Calculated results with some random noise added

{"formula": "Hf0.5Zr0.5O2 in hafnia's polar orthorhombic form, with Hf and Zr in alternate (001) planes", "case": "Si_Hf substitutional defect next to Si at a site normally held by Hf", "xc": "approximate HSE06", "remark": "some electrons of Si_Hf–Si_Hf(-2) may be the host's own", "energy of the 0/-2 transition above the valence band top [eV]": 4.56}